Machine-learning estimates, not calculations

formula & method & remark & result \\
\hline
zirconium nitride (100) (Fm-3m)/tantalum oxynitride (100) (P2_1/c) interface & ML-estimated r²SCAN+rVV10 & this method failed a lab check: work of separation & work of interfacial separation 2 J m-2 \\
Fm-3m NaCl(110) on Fd-3m Co3O4(110) & ML-estimated r²SCAN+rVV10 & - & work of interfacial separation 0.9 J m-2 \\
titanium trialuminide (101) (I4/mmm)/Ti3O(10-11) (P-31c) interface & ML-estimated r²SCAN+rVV10 & - & work of interfacial separation 3.7 J m-2 \\
Pnma SnS(100) on Fm-3m BaF2(111) & ML-estimated r²SCAN+rVV10 & - & work of interfacial separation 0.3 J m-2 \\
neodymium scandate (100) (Pnma)/Ga2AsP(112) (P-4m2) [zincblende (110)] interface & ML-estimated r²SCAN+rVV10 & - & work of interfacial separation 1.4 J m-2 \\
Y2BiO2(001) (I4/mmm)/lanthanum disilicate (011) (P2_1/c) interface & ML-estimated r²SCAN+rVV10 & this method failed a lab check: work of separation & work of interfacial separation 1.4 J m-2 \\
zirconium ditelluride (0001) (P-3m1)/gold(110) (Fm-3m) interface & ML-estimated r²SCAN+rVV10 & - & work of interfacial separation 0.9 J m-2 \\
SrAgP(10-12) (P6_3/mmc)/lanthanum fluoride selenide (10-12) (P6_3/mmc) interface & ML-estimated r²SCAN+rVV10 & - & work of interfacial separation 1.6 J m-2 \\
strontium pyrotantalate (010) (Cmcm)/K2HgO2(001) (I4/mmm) interface & ML-estimated r²SCAN+rVV10 & - & work of interfacial separation 0.6 J m-2 \\
Fm-3m Cu(110) on Pm-3m MgPd(110) & ML-estimated r²SCAN+rVV10 & - & work of interfacial separation 2.8 J m-2 \\
Pm-3m TlBr(100) on F-43m AlP(100) & ML-estimated r²SCAN+rVV10 & - & work of interfacial separation 0.7 J m-2 \\
hafnium oxide (001) (P4_2/nmc)/copper tungsten sulfide (001) (I-42m) interface & ML-estimated r²SCAN+rVV10 & - & work of interfacial separation 0.3 J m-2 \\
zirconium monogermanide (001) (Pnma)/rhodium(111) (Fm-3m) interface & ML-estimated r²SCAN+rVV10 & - & work of interfacial separation 3.9 J m-2 \\
ruthenium monosilicide (100) (P2_13)/calcium selenide (100) (Fm-3m) interface & ML-estimated r²SCAN+rVV10 & - & work of interfacial separation 1 J m-2 \\
tin selenide (010) (Cmcm)/zinc orthostannate (001) (Imma) [spinel (100)] interface & ML-estimated r²SCAN+rVV10 & - & work of interfacial separation 1.1 J m-2 \\
iridium(111) (Fm-3m)/Ca3SiO(100) (Pnma) interface & ML-estimated r²SCAN+rVV10 & this method failed a lab check: work of separation & work of interfacial separation 2 J m-2 \\
copper(110) (Fm-3m)/molybdenum monocarbide (11-20) (P-6m2) interface & ML-estimated r²SCAN+rVV10 & - & work of interfacial separation 3.3 J m-2 \\
Fm-3m Pt(111) on Pa-3 PdSb2(111) & ML-estimated r²SCAN+rVV10 & - & work of interfacial separation 2.6 J m-2 \\
P-6m2 MoC(10-10) on P4/nmm LaOF(101) & ML-estimated r²SCAN+rVV10 & this method failed a lab check: work of separation & work of interfacial separation 1.1 J m-2 \\
Y2BiO2(001) (I4/mmm)/potassium bismuth sulfide (11-20) (R-3m) interface & ML-estimated r²SCAN+rVV10 & this method failed a lab check: work of separation & work of interfacial separation 1.6 J m-2 \\
yttrium dihydride (111) (Fm-3m)/Sr3GaN3(0001) (P6_3/m) interface & ML-estimated r²SCAN+rVV10 & this method failed a lab check: work of separation & work of interfacial separation 1.3 J m-2 \\
gold(111) (Fm-3m)/HoTl(110) (Pm-3m) interface & ML-estimated r²SCAN+rVV10 & - & work of interfacial separation 2.5 J m-2 \\
ThNi2(10-10) (P6/mmm)/niobium diboride (10-11) (P6/mmm) interface & ML-estimated r²SCAN+rVV10 & - & work of interfacial separation 4.3 J m-2 \\
gold(111) (Fm-3m)/aluminum tetraoxycarbide (110) (Cmc2_1) interface & ML-estimated r²SCAN+rVV10 & this method failed a lab check: work of separation & work of interfacial separation 0.8 J m-2 \\
tin(100) deposited on ruthenium dioxide (110) & ML-estimated r²SCAN+rVV10 & this method has passed no lab check, and failed one on pairs that react & work of separation (WoS) 1.7 J m-2 \\
iridium monosilicide (011) (Pnma)/indium monoselenide (0001) (P6_3/mmc) interface & ML-estimated r²SCAN+rVV10 & this method failed a lab check: work of separation & work of interfacial separation 0.5 J m-2 \\
PtGeSe(010) (Pca2_1)/tin monoxide (001) (P4/nmm) interface & ML-estimated r²SCAN+rVV10 & - & work of interfacial separation 0.3 J m-2 \\
Pnma LaGaO3(110) on P42/mnm TiO2(101) & ML-estimated r²SCAN+rVV10 & - & work of interfacial separation 1.5 J m-2 \\
nickel diantimonide (010) (Pnnm)/strontium nitride bromide (0001) (R-3m) interface & ML-estimated r²SCAN+rVV10 & this method failed a lab check: work of separation & work of interfacial separation 0.4 J m-2 \\
Ce(111) on NbN(001) (rock salt structure) & ML-estimated r²SCAN+rVV10 & this method has passed no lab check, and failed one on pairs that react & work of separation (WoS) 2.6 J m-2 \\
vanadium nitride (100) (Fm-3m)/strontium fluoride (111) (Fm-3m) interface & ML-estimated r²SCAN+rVV10 & this method failed a lab check: work of separation & work of interfacial separation 0.6 J m-2 \\
tetrairon nitride (100) (Pm-3m)/tungsten(111) (Im-3m) interface & ML-estimated r²SCAN+rVV10 & - & work of interfacial separation 5.6 J m-2 \\